Approximate values: calculated results with some random noise added.

[approximate HSE] The highest solute-jump saddle-point energy Esp for Be migration by the vacancy mechanism in ZnTe (F-43m, zinc-blende, on Zn's site, paired with a vacancy of Zn, charge -2) is 2.3 eV.
With exchange and correlation described by approximate r²SCAN, the highest solute-jump saddle-point energy Esp for titanium-vacancy-assisted migration of titanium-site aluminum in hexagonal Ti (P63/mmc, hcp) is about 0.55 eV.
Approximate r²SCAN | Zn migration by the vacancy mechanism in CaF2 (Fm-3m, fluorite-type, on Ca's site, paired with a vacancy of Ca, charge -2) | highest solute-jump saddle-point energy Esp | 0.36 eV
The short answer is that the approximate HSE highest solute-jump saddle-point energy Esp for N migration by the vacancy mechanism in Ge (Fd-3m, diamond-cubic, on Ge's site, paired with a vacancy of Ge, charge -2, unpaired electrons: 1) (remark: The search reached its limit of time before it had tried every likely hop, so a lower path is likelier than usual; r2SCAN's barrier changed by +0.30 eV from the smaller supercell to the larger, so it may not be converged in the cell's size; At the lowest form or the saddle a carrier is only weakly bound, and spreads over much of the supercell) is 2.7 eV.
For reference, the approximate r²SCAN highest solute-jump saddle-point energy Esp for oxygen-vacancy-assisted migration of oxygen-site carbon in tetragonal TiO2 (I41/amd, anatase, q=0) is 1.41 eV.
With the approximate HSE functional, the highest solute-jump saddle-point energy Esp for Al migration by the vacancy mechanism in C (Fd-3m, diamond-cubic, on C's site, paired with a vacancy of C, charge -2, unpaired electrons: 1) (remark: The r2SCAN search in the smaller supercell gave a path whose top lies 0.2 eV above this path's highest saddle in that same cell) works out to about 6.7 eV.
We consider oxygen-vacancy-assisted migration of oxygen-site nitrogen in MgO (q=-1), for which the approximate r²SCAN highest solute-jump saddle-point energy Esp is 5.04 eV.
The highest solute-jump saddle-point energy Esp that approximate r²SCAN assigns to N migration by the vacancy mechanism in SiC (F-43m, 3C, on C's site, paired with a vacancy of C, charge +1) is about 3.69 eV.
The highest solute-jump saddle-point energy Esp that approximate r²SCAN assigns to oxygen-vacancy-assisted migration of oxygen-site chlorine in tetragonal ZrSiO4 (I41/amd, zircon-type, q=+3) is 2.86 eV.
Entry for Sb migration by the vacancy mechanism in AlAs (F-43m, zinc-blende, on As's site, paired with a vacancy of As, charge +1) (remark: The lowest form's or the saddle's largest moves, in the smaller cell and then in HSE06, add up to over 0.8 Å, so HSE06's value is less sure): approximate HSE highest solute-jump saddle-point energy Esp = about 1.8 eV.
For indium-vacancy-assisted migration of indium-site gallium in InP (q=-3), we find the approximate HSE highest solute-jump saddle-point energy Esp to be about 2.67 eV.
Method: approximate r²SCAN; property: highest solute-jump saddle-point energy Esp; structure: zinc-vacancy-assisted migration of zinc-site gallium in cubic ZnS (F-43m, zinc-blende, q=-1); value: 2.05 eV.
The entry for Fe migration by the vacancy mechanism in Y2O3 (Ia-3, bixbyite, on Y's site, paired with a vacancy of Y, charge -3, unpaired electrons: 5) records the approximate r²SCAN highest solute-jump saddle-point energy Esp as 2.0 eV.
At the approximate r²SCAN level, the highest solute-jump saddle-point energy Esp for Zr migration by the vacancy mechanism in Mo (Im-3m, bcc, on Mo's site, paired with a vacancy of Mo) is about 0.9 eV.
For tantalum-vacancy-assisted migration of tantalum-site silver in hexagonal TaN (P-6m2, WC-type), approximate r²SCAN gives the highest solute-jump saddle-point energy Esp as about 1.0 eV.
The approximate r²SCAN value of the highest solute-jump saddle-point energy Esp for molybdenum-vacancy-assisted migration of molybdenum-site platinum in Mo is 0.90 eV.
